Rough figures, taken from calculations and perturbed at random

1. α-quartz silicon dioxide (P3$_2$21), (H$_{i}$–O$_{i}$) defect complex: approximate HSE06 binding energy (positive if they attract) (H_i(+1) + O_i(-2) → H_i–O_i(-1)) 4.27 eV
2. monoclinic HfO2 (P21/c), Mg on Hf's site next to Zr on Hf's site: approximate HSE06 (remark: the host may rearrange around Mg_Hf–Zr_Hf(+1); a lower state of Mg_Hf–Zr_Hf(+1) may be missing; the host may rearrange around Mg_Hf(+1)) binding energy (positive if they attract) (Mg_Hf(+1) + Zr_Hf(0) → Mg_Hf–Zr_Hf(+1)) 0.45 eV
3. B4 zinc(II) oxide, (S$_{O}$–Vac$_{Zn}$) defect complex: approximate HSE06 (remark: S_O–v_Zn(+4) can rearrange into a lower defect; S_O–v_Zn(+4) may not be converged; S_O–v_Zn can rearrange into a lower defect; the host may rearrange around S_O(+2)) binding energy (positive if they attract) (S_O(+2) + v_Zn(+1) + h⁺ → S_O–v_Zn(+4)) 5.52 eV
4. wurtzite aluminium nitride, (Be$_{Al}$–Hf$_{Al}$) defect complex: approximate HSE06 binding energy (positive if they attract) (Be_Al(-1) + Hf_Al(0) → Be_Al–Hf_Al(-1)) 0.05 eV
5. monoclinic ZrO2 (P21/c), F on O's site next to Nb on Zr's site: approximate HSE06 binding energy (positive if they attract) (between neutral defects) 0.86 eV
6. cubic scandium(III) oxide, (Mg$_{Sc}$–N$_{O}$) defect complex: approximate HSE06 binding energy (positive if they attract) (Mg_Sc(-1) + N_O(+2) → Mg_Sc–N_O(+1)) 0.68 eV
7. rutile stannic oxide, (Ga$_{Sn}$–Ga$_{Sn}$) defect complex: approximate HSE06 binding energy (positive if they attract) (Ga_Sn(-1) + Ga_Sn(0) → Ga_Sn–Ga_Sn(-1)) 0.04 eV
8. 4H-carborundum, complex of a Si antisite on the C site and a vanadium-for-Si substitution: approximate HSE06 binding energy (positive if they attract) (Si_C(0) + vanadium_Si(+1) → Si_C–vanadium_Si(+1)) 1.46 eV
9. A-type lanthanum(III) oxide, (Ge$_{La}$–Zr$_{La}$) defect complex: approximate HSE06 binding energy (positive if they attract) (Fermi level at the conduction band's bottom) -0.39 eV
10. diamond cubic elemental silicon, (As$_{Si}$–N$_{Si}$) defect complex: approximate HSE06 binding energy (positive if they attract) (Fermi level at the valence band's top) 0.16 eV
11. alpha-gallium(III) nitride, (Mg$_{Ga}$–Si$_{Ga}$) defect complex: approximate HSE06 binding energy (positive if they attract) (Mg_Ga(-1) + Si_Ga(+1) → Mg_Ga–Si_Ga(0)) 0.71 eV
12. α-stannous oxide, (Ga$_{Sn}$–Ga$_{Sn}$) defect complex: approximate HSE06 binding energy (positive if they attract) (Ga_Sn(-1) + Ga_Sn(-1) → Ga_Sn–Ga_Sn(-2)) 0.19 eV
13. zincblende gallium(III) arsenide (F$\bar{4}$3m), (N$_{As}$–N$_{As}$) defect complex: approximate HSE06 binding energy (positive if they attract) (N_As(0) + N_As(0) → N_As–N_As(0)) -0.33 eV
14. β-Si3N4 (P63/m), C on N's site next to interstitial O: approximate HSE06 binding energy (positive if they attract) (between neutral defects) 2.03 eV
15. anatase titania, (F$_{O}$–Y$_{Ti}$) defect complex: approximate HSE06 binding energy (positive if they attract) (F_O(+1) + Y_Ti(-1) → F_O–Y_Ti(0)) 0.77 eV
16. theta-aluminium oxide, (N$_{O}$–Vac$_{O}$) defect complex: approximate HSE06 binding energy (positive if they attract) (between neutral defects) 1.33 eV